Estimates, from a fitted model

For each compound: ML-estimated melting point T_m [K]; ML-estimated shear modulus [GPa]; ML-estimated thermal conductivity κ [W/(cm K)]; ML-estimated bulk modulus [gigapascals]; ML-estimated highest phonon frequency [cm⁻¹]
I4/mmm Pt11Ga10, 1343 60 0.183 180 232
Pt3 Rh2 (P$\bar{3}$m1, no. 164), 1980 105 0.82 270 216
ZnOsF6, 756 17.2 0.0207 25 646
Ga5Au, 499 28.6 0.339 73 216
Au1 Cr1 Si1, 1267 53 0.081 130 359
SbZn2, 672 17.3 0.198 52 179
Sb1 Se1, 886 18.5 0.0103 40 199
EuIn5, 792 17.5 0.127 39 153
Si5 Ti6, 2206 102 0.100 150 483
N1 Rb3, 573 3.31 0.0126 10 277
Al3 As4 B1, 1645 50 0.222 90 590
Al6 Ca1, 1061 31.2 0.473 66 363
Fe1.023Sb0.5Bi0.5, 1067 31.8 0.060 58 229
B1 Ir1 Y1, 1916 52 0.127 170 615
Cl5 P1, 252 4.45 0.0123 7.5 608
P2/c SnCl4, 303 4.73 0.0118 8 401
Os1 Sn2, 1551 64 0.192 140 200
Cl2 Cs1 Rb1, 895 8.5 0.0092 17 125
Cu3 Tl1, 990 30.7 0.68 100 202
Bi2 O1 Te2, 903 19.0 0.0083 46 356
C1 F5 Li1, 270 7.6 0.0189 9 1265
Pb2 Yb1, 1107 20.4 0.190 45 131
LuBr3, 1227 9.2 0.0148 18 209
TaI5, 659 7.1 0.0069 11 214